A fitted model's guesses for materials that may not exist.

Within ML-r2SCAN meta-GGA, the (001) surface of MnHf2O5 (Cmcm, orthorhombic) is found to have a surface formation energy of 1.04 J m⁻².